# Neural-network predictions

the TiAl(101)–orthorhombic perovskite-type CaZrO$_3$(001) interface was studied in ML-r2SCAN+rVV10 with HSE06 band edges, where its electron barrier equals 1.02 eV.

the Pt$_3$Sn(111)–wurtzite-type BeO(11−20) interface was studied in ML-r2SCAN+rVV10 with HSE06 band edges, where its electron barrier equals 5.54 eV.

the Ti(0001)–ZrO$_2$(001) (baddeleyite type) interface was studied in ML-r2SCAN+rVV10 with HSE06 band edges, where its electron barrier equals 0.83 eV.

the Ag(111)–valentinite-type Sb$_2$O$_3$(100) interface was studied in ML-r2SCAN+rVV10 with HSE06 band edges, where its electron barrier equals 1.05 eV.

the Ni(001)–fluorite-type CeO$_2$(111) interface was studied in ML-r2SCAN+rVV10 with HSE06 band edges, where its electron barrier equals 0.82 eV.

Within ML-r2SCAN+rVV10 with HSE06 band edges, RuAl(110) on MgWO4(−111) (wolframite structure) is found to have an electron barrier of 0.91 eV.

Hf(0001) on GaN(10−10) (wurtzite structure) was studied in ML-r2SCAN+rVV10 with HSE06 band edges, where its electron barrier equals 0.89 eV.

the Cr(110)–spinel-type MgGa$_2$O$_4$(001) interface was studied in ML-r2SCAN+rVV10 with HSE06 band edges, where its electron barrier equals 1.02 eV.

Within ML-r2SCAN+rVV10 with HSE06 band edges, the Ir(001)–wurtzite-type GaN(10−10) interface is found to have an electron barrier of 1.65 eV.

Re(0001) on BaO(001) (rock salt structure) was studied in ML-r2SCAN+rVV10 with HSE06 band edges, where its electron barrier equals 0.95 eV.

the Na(110)–ZrO$_2$(−111) (baddeleyite type) interface was studied in ML-r2SCAN+rVV10 with HSE06 band edges, where its electron barrier equals 0.53 eV.

the NiAl(110)–ilmenite-type MgTiO$_3$(10−14) interface was studied in ML-r2SCAN+rVV10 with HSE06 band edges, where its electron barrier equals 1.00 eV.

the CuPd(110)–K-ended cubic perovskite-type KMgF$_3$(001) interface was studied in ML-r2SCAN+rVV10 with HSE06 band edges, where its electron barrier equals 5.57 eV.

Within ML-r2SCAN+rVV10 with HSE06 band edges, CoAl(110) on Y2O3(110) (bixbyite structure) is found to have an electron barrier of 2.26 eV.

Within ML-r2SCAN+rVV10 with HSE06 band edges, the Ti(0001)–antifluorite-type Na$_2$O(110) interface is found to have an electron barrier of -0.03 eV.

Within ML-r2SCAN+rVV10 with HSE06 band edges, the Ru(0001)–SrO-ended cubic perovskite-type SrTiO$_3$(001) interface is found to have an electron barrier of 1.31 eV.